{"formula": "Pt3Zn2CuCoMg", "sg": "P1", "xc": "ML-r²SCAN+rVV10", "magnitude of the spin polarisation P at the Fermi energy [%]": 1}
{"formula": "Y3Sc3Co2S11", "sg": "Pnma", "xc": "ML-DFT-r2SCAN", "B/G": 2.0}
{"formula": "BaFeIn", "sg": "P4mm", "xc": "ML-DFT-r2SCAN", "lowest energy among non-FM spin configurations, referenced to FM [meV per magnetic atom]": -9}
{"formula": "Ir2Si3P", "sg": "P-4m2", "xc": "ML-DFT-r2SCAN", "interband imaginary permittivity ε″ at 0.5 eV": 50}
{"formula": "intermetallic CaLa", "sg": "R-3m", "xc": "ML-DFT-r2SCAN", "interband imaginary permittivity ε″ at 0.75 eV": 45}
{"formula": "CaSnAs2O8", "sg": "I-4m2", "xc": "ML-DFT-r2SCAN", "highest LO frequency of the IR-active modes [cm-1]": 949}
{"formula": "Mn3Li8Ge4O15", "sg": "P6_3/mmc", "xc": "ML-r²SCAN+U and HSE06", "electronic polarizability α_e [Å³ per formula unit]": 34}
{"formula": "strontium ruthenium gold phosphide (SrRuAuP)", "sg": "P4/nmm", "xc": "ML-DFT-r2SCAN", "width of the energy range where the principal components of Re ε differ in sign [eV]": 0.00}
{"formula": "K2Au2P2Se6", "sg": "C2/m", "xc": "ML-r²SCAN+rVV10", "phonon free energy F_ph(600 K) [meV atom⁻¹]": -202}
{"formula": "SrAs2PdRuF18", "sg": "P-1", "xc": "ML-DFT-r2SCAN", "mean energy of the longitudinal polar phonons [meV]": 37}
{"formula": "W2RuNi3Al3Zr3", "sg": "Pmmm", "xc": "ML-DFT-r2SCAN", "density of states at the Fermi level [per eV per atom]": 0.58}
{"formula": "Mn2La2O3Se2", "sg": "Pbcn", "xc": "ML-r²SCAN shifted to the HSE06 gap", "birefringence in the long-wavelength limit": 0.07}
{"formula": "AgRb2Cs5B2Br12", "sg": "C2/c", "xc": "ML-r²SCAN with spin–orbit coupling", "valence-band spin-splitting constant [eV Å]": 0.000}
{"formula": "MgSnS3O12", "sg": "P-4", "xc": "ML-DFT-r2SCAN", "effective mass of holes in the a–b plane [m_0]": 17}
{"formula": "cesium rubidium calcium iodide (CsRb2CaI5)", "sg": "Immm", "xc": "ML-r²SCAN+rVV10 shifted to the HSE06 gap", "n (E ∥ c, λ = 589 nm)": 1.8}
{"formula": "HoCr6Ge6", "sg": "Amm2", "xc": "ML-DFT-r2SCAN", "minimum unscreened plasma energy over polarizations [eV]": 1.2}